Estimates for ideal, clean interfaces

According to surrogate r2SCAN+rVV10, Fm-3m Ac(111) on Fm-3m PtSn2(111) has an ideal work of separation of 1.93 J/m^2.